Rough figures, taken from calculations and perturbed at random

germanium, vacancy of Ge next to interstitial Li by approximate HSE06 (remark: the atom fills the vacancy) -> stabilization energy of the pair in v_Ge(-1) + Li_i(+1) → v_Ge–Li_i(0) 1.01 eV
InGaZnO4 (P2/m), Li-on-Zn substitution in the first coordination shell of Sn substituting for Ga, an ordered alloy by approximate HSE06 -> +2/+1 thermodynamic level (from VBM) -0.15 eV
monoclinic HfO2 (P21/c), indium in place of one hafnium atom next to silicon on the hafnium site by approximate HSE06 (remark: some electrons of In_Hf–Si_Hf(-2) may be the host's own) -> CBM-referenced depth of ε(-1/-2) 0.98 eV
α-Al2O3, vacancy of O next to a vacancy of O by approximate HSE06 -> pair binding energy at total charge +4 -0.59 eV